Estimates, from a fitted model

For each compound: ML-estimated band gap [eV]; ML-estimated thermal conductivity k [W m⁻¹ K⁻¹]; ML-estimated thermal expansion coefficient [10⁻⁶ K⁻¹]; ML-estimated average atomic volume [Å³/atom]
Co0.5Ni0.5MnO3, 1.37 4.63 10.0 9.71
LuAgS2, 2.56 1.24 10.9 21.7
CeH3Si3O6, 3.97 2.99 9.7 13.10
cubic Ga0.878In0.122N0.13Sb0.87 (No. 216), 0.46 3.26 7.6 26.5
Ga0.8As1.2Se0.15, 1.25 3.55 8.4 22.9
GeCu2SiS4, 2.30 2.08 9.2 18.70
Hg0.5Cd0.5S, 1.60 2.05 3.5 25.0
Ga0.3Se3In1.7, 1.92 1.02 10.4 27.8